Rb2PbSb (space group C2/c, no. 15) | ML-GW (G₀W₀@r2SCAN) | predicted band gap: 1.06 eV
Tl3USb3S8 (space group Pbcn) | ML-r²SCAN | electronic permittivity by r2SCAN: 8.8
Ba0.5Ca0.5Hf0.25Sn0.75O3/Sr0.5Pb0.5ZrO3 grown on SrTiO3(001) | an ML model of a dielectric-dependent hybrid + SOC (remark: this method failed a lab check) | electron barrier from the first layer into the second: 0.34 eV
Ta2Ni/diamond(110) | ML-r2SCAN with HSE06 band edges (remark: this method failed a lab check) | electron barrier: 4.34 eV